Estimates, from a fitted model

Columns: ML-estimated elastic constant C12 [gigapascals]; ML-estimated atomic volume Ω [Å³]
LiI0.96Br0.04, 14 27
Ta0.9W0.1, 160 17.9
Cd0.95Au0.05 (Fm-3m, #225), 44 21
NaCaF3, 29 13.8
CsNaZn2F6, 46 13.9
rubidium silver bismuth chloride (Rb2AgBiCl6), 21 30
NbY, 61 24
Mn2.124Y0.236Fe0.6Pd1.04, 76 15.2
KSrLiS2, 19 25
Ca2TiIF7, 22 18.0